{"compound": "Sc5Al7In2Cu5Ir2", "space_group": "#174", "method": "ML-DFT-r2SCAN", "plasma energy [eV]": 3.02}
{"compound": "NiMn2Fe", "space_group": "#123", "method": "ML-DFT-r2SCAN", "plasma energy [eV]": 4.50}
{"compound": "NiSiS2", "space_group": "#166", "method": "ML-DFT-r2SCAN", "plasma energy [eV]": 2.29}
{"compound": "Ba3NiO5", "space_group": "#140", "method": "ML-DFT-r2SCAN", "plasma energy [eV]": 1.18}
{"compound": "Sr2NiTe2", "space_group": "#12", "method": "ML-r2SCAN+rVV10", "plasma energy [eV]": 0.64}
{"compound": "NdAu2In4", "space_group": "#62", "method": "ML-DFT-r2SCAN", "plasma energy [eV]": 3.43}
{"compound": "LaScNiSb4Pd", "space_group": "#111", "method": "ML-DFT-r2SCAN", "plasma energy [eV]": 3.92}
{"compound": "NAgSn", "space_group": "#189", "method": "ML-DFT-r2SCAN", "plasma energy [eV]": 3.02}
{"compound": "Rh5MoGe2", "space_group": "#5", "method": "ML-DFT-r2SCAN", "plasma energy [eV]": 2.40}
{"compound": "Ba2CoRhO6", "space_group": "#12", "method": "ML-r2SCAN+U", "plasma energy [eV]": 1.05}
{"compound": "NiAgBi2", "space_group": "#164", "method": "ML-DFT-r2SCAN", "plasma energy [eV]": 5.78}
{"compound": "La12Ti4Zn11Au10", "space_group": "#12", "method": "ML-DFT-r2SCAN", "plasma energy [eV]": 1.90}